README: all listed values are machine-learned estimates of what the stated method would give and should not be cited as calculations or measurements. Some random noise has been added.

Using ML-estimated r2SCAN, we find that the interfacial segregation energy (energy at the preferred interface site, taking the semiconductor interior as zero) for a single Zr interstitial located at the Si(110)/PdSn4 (relaxed from COD 1536196) boundary (remark: an idealized interface) is -2.3 eV.
Q: What is the ML-estimated r2SCAN interface segregation energy (referenced to the dopant inside the semiconductor, negative if the best interface site attracts it) for an interface between LaH2 (relaxed from COD 1538926) and Si(111) containing an interstitial Nb atom (remark: an idealized interface)? A: -0.4 eV.
When the complex formed when the C interstitial joins a monovacancy with two Al substituted in its first shell in silicon is treated with ML-estimated HSE06, the interstitial detachment energy (cost of moving the added interstitial far from the cluster, all species neutral) is 5.7 eV.
The ML-estimated HSE06 pairwise binding energy for a pair of adjacent defects in silicon comprising Li occupying one Si site and the Na interstitial (remark: all defects neutral) is about 1.59 eV.
For a system consisting of interstitial N bound to a monovacancy with four P substituted in its first shell in germanium, the ML-estimated HSE06 interstitial binding energy (relative to the existing neutral cluster and a distant neutral interstitial, positive if bound) is 1.9 eV.
